Surrogate-model predictions

wurtzite GaN, La on Ga's site next to Sn on Ga's site; ML-estimated HSE06; binding energy (positive if they attract) (between neutral defects) 0 eV
4H-SiC (P63mc), first-neighbour pair formed by Bi at a site normally held by C and the I_C substitutional defect; ML-HSE06; fixed-charge binding energy for Bi_C(-1) + I_C(0) → Bi_C–I_C(-1) 0.4 eV
m-HfO2, extra, interstitial Cu atom next to an extra, interstitial H atom; estimated HSE06; binding energy (positive if they attract) (between neutral defects) 3.17 eV
hexagonal La2O3, In substituting for La next to one C atom in place of a host La atom; ML-HSE06; binding energy of the complex formed via C_La(-5) + In_La(-2) → C_La–In_La(-7) -0.29 eV